{"compound": "amorphous Ga39Ni40Sn21 oxide", "method": "ML-r²SCAN+rVV10", "remark": "a learned potential made the glass", "density [g/cm3]": 5.78}
{"compound": "amorphous Al75Si16Zr9 oxide", "method": "ML-r²SCAN+rVV10", "remark": "a learned potential made the glass", "density [g/cm3]": 3.29}
{"compound": "amorphous Se60Ge31Zn9 oxide", "method": "ML-r²SCAN+rVV10", "remark": "a learned potential made the glass", "density [g/cm3]": 4.18}
{"compound": "amorphous Sb57Ge24Se19", "method": "ML-r²SCAN+rVV10", "remark": "a learned potential made the glass", "density [g/cm3]": 5.71}
{"compound": "a-Fe69B27Sn4", "method": "ML-DFT-r2SCAN", "remark": "a learned potential made the glass", "density [g/cm3]": 7.30}
{"compound": "melt-quenched amorphous Al2O3-Nb2O5-HfO2 (molar ratio 54.3:18.1:27.6)", "method": "ML-r²SCAN+rVV10", "remark": "a learned potential made the glass", "density [g/cm3]": 4.84}
{"compound": "amorphous As39Te41S20", "method": "ML-r²SCAN+rVV10", "remark": "a learned potential made the glass", "density [g/cm3]": 4.78}
{"compound": "melt-quenched amorphous HfO2-Al2O3-SiO2 (molar ratio 77.8:11.1:11.1)", "method": "ML-r²SCAN+rVV10", "remark": "a learned potential made the glass", "density [g/cm3]": 7.78}
{"compound": "a-Fe40B36Cr24", "method": "ML-DFT-r2SCAN", "remark": "a learned potential made the glass", "density [g/cm3]": 6.75}
{"compound": "melt-quenched amorphous WO3-SiO2-HfO2 (molar ratio 47:43:10)", "method": "ML-r²SCAN+rVV10", "remark": "a learned potential made the glass", "density [g/cm3]": 4.45}
{"compound": "a-Bi79Nb21", "method": "ML-DFT-r2SCAN", "remark": "a learned potential made the glass", "density [g/cm3]": 8.64}
{"compound": "amorphous Cu57Na26S9Si8 oxide", "method": "ML-r²SCAN+rVV10", "remark": "a learned potential made the glass", "density [g/cm3]": 4.10}
{"compound": "melt-quenched amorphous GeO2-SiO2-TiO2-Ta2O5 (molar ratio 50.8:22.2:21.2:5.8)", "method": "ML-r²SCAN+rVV10", "remark": "a learned potential made the glass", "density [g/cm3]": 3.78}
{"compound": "amorphous Ge23Sn20Se57", "method": "ML-r²SCAN+rVV10", "remark": "a learned potential made the glass", "density [g/cm3]": 4.96}
{"compound": "amorphous Ge12Te47S34Se7", "method": "ML-r²SCAN+rVV10", "remark": "a learned potential made the glass", "density [g/cm3]": 4.45}
{"compound": "amorphous La62Sr38 oxide", "method": "ML-r²SCAN+rVV10", "remark": "a learned potential made the glass", "density [g/cm3]": 5.46}
{"compound": "melt-quenched amorphous Al2O3-SrO (molar ratio 57.5:42.5)", "method": "ML-r²SCAN+rVV10", "remark": "a learned potential made the glass", "density [g/cm3]": 3.43}
{"compound": "melt-quenched amorphous Ta0.75Ca0.23Al0.02O0.85N0.85", "method": "ML-r²SCAN+rVV10", "remark": "a learned potential made the glass", "density [g/cm3]": 7.70}
{"compound": "melt-quenched amorphous Al2O3/Nb2O5/Bi2O3-doped TiO2 (5.5 mol% Al2O3, 2.7 mol% Nb2O5 and 1.6 mol% Bi2O3)", "method": "ML-r²SCAN+rVV10", "remark": "a learned potential made the glass", "density [g/cm3]": 4.11}
{"compound": "amorphous Ta42Co30Y28", "method": "ML-DFT-r2SCAN", "remark": "a learned potential made the glass", "density [g/cm3]": 10.19}
{"compound": "melt-quenched amorphous Ta2O5-doped Al2O3 (6 mol% Ta2O5)", "method": "ML-r²SCAN+rVV10", "remark": "a learned potential made the glass", "density [g/cm3]": 3.66}
{"compound": "melt-quenched amorphous SnO2-In2O3-ZrO2-SiO2 (molar ratio 66.7:13:10.2:10.2)", "method": "ML-r²SCAN+rVV10", "remark": "a learned potential made the glass", "density [g/cm3]": 6.18}
{"compound": "melt-quenched amorphous SiO2-K2O-MgO-P2O5 (molar ratio 63.9:14.5:15.7:6)", "method": "ML-r²SCAN+rVV10", "remark": "a learned potential made the glass", "density [g/cm3]": 2.33}
{"compound": "melt-quenched amorphous TiO2/Ta2O5-doped GeO2 (17.6 mol% TiO2 and 3.6 mol% Ta2O5)", "method": "ML-r²SCAN+rVV10", "remark": "a learned potential made the glass", "density [g/cm3]": 3.92}